crystal	space group	functional	resistivity times mean free path [×10⁻¹⁶ Ω m²]
Al1 Au6 Se2	C2	ML-r²SCAN	30
Ca1 La5 Mg8	I-4	ML-r2SCAN+rVV10	37
Co13 Ga8 Hf2 Ni4 Rh2	P4mm	ML-r²SCAN	21
Sr30Ag3Bi2Ir9N6	P4/nmm	ML-r²SCAN	60
Ga1 Ni1 Rh1	Pnma	ML-r²SCAN	15
Al1 La2 Ni3 V15 Zn2	P-43m	ML-r²SCAN	22
Zr5PS5	C2/m	ML-r²SCAN	21
Hf2TiMn4Cu5	P4mm	ML-r²SCAN	20
Bi2 Hf1 Se4 Te4 V2 Zr1	Fmmm	ML-r2SCAN+rVV10	78
Ca1 Pd2 Sr6	C2/m	ML-r²SCAN	36
Mo6 Nb9 Rh2 W9	I-42m	ML-r²SCAN	13
Co1 Ru1 Sc2	Fm-3m	ML-r²SCAN	15
Ga3 La1 Ni2	P6/mmm	ML-r²SCAN	11
Sb1 Sn3 Y2	Amm2	ML-r²SCAN	19
CrFe5Al4	P4/mmm	ML-r²SCAN	21
C1 Co1 Fe2 Sc1	P4/mmm	ML-r²SCAN	21
Hf13Sn6Pd2Rh17	P3m1	ML-r²SCAN	32
Ge1 La1 Sr1 Zn1	Amm2	ML-r²SCAN	40
BaTi2Y3	P4/mmm	ML-r²SCAN	33
Dy1 In1 Pt4	F-43m	ML-r²SCAN	15
Ba2Ra2Ti11Ga9Ag4	Cmmm	ML-r²SCAN	43
Ru8 Sc1 Sr3	R3m	ML-r²SCAN	12
Ba6Y2Si4Ni7	P63/mmc	ML-r²SCAN	33
Mn1 Pd2 Y1	Pmmn	ML-r²SCAN	18